Machine-learning estimates, not calculations

Within ML-r²SCAN, Co_i diffusion in monoclinic zirconia (q=0) is found to have a migration barrier of 2.02 eV.
Within ML-predicted HSE06, a nearest-neighbor Mn_Al–Ga_Al pair in aluminum nitride (remark: shallow levels aren't counted) is found to have a trap level Et − Ev (+/2+) of 0.68 eV.
Within ML-estimated HSE06, a nearest-neighbor Li_i–N_O pair in polar orthorhombic hafnium oxide [Pca2_1, No. 29] is found to have a binding energy ((N_O-Li_i)^4+ formed from N_O^3+ + Li_i^+, isolated defects minus complex) of -0.3 eV.
Within surrogate HSE06, a nearest-neighbor La_Si–In_Zr pair in zirconium silicate [I4_1/amd, No. 141] is found to have a binding energy (neutral pair from neutral constituents, isolated defects minus complex) of 1.16 eV.
Within surrogate HSE06, a nearest-neighbor P_Si–Ag_Si pair in beta-silicon nitride [P6_3/m, No. 176] (remark: shallow levels aren't counted) is found to have a trap level Et − Ev (4-/2-) of 5.31 eV.
A nearest-neighbor Mg_Ga–Cd_Ga pair in monoclinic gallium oxide was studied in estimated HSE06, where its binding energy ((Cd_Ga-Mg_Ga)^0 formed from Cd_Ga^0 + Mg_Ga^0, isolated defects minus complex) equals 0.41 eV.
Within ML-predicted HSE06, a nearest-neighbor Na_i–P_O pair in α-alumina [R-3c, No. 167] is found to have a binding energy (neutral pair from neutral constituents, isolated defects minus complex) of 5.09 eV.
Within ML-r²SCAN, Cr_i diffusion in rhombohedral lanthanum aluminate (q=+2) is found to have a migration barrier of 1.6 eV.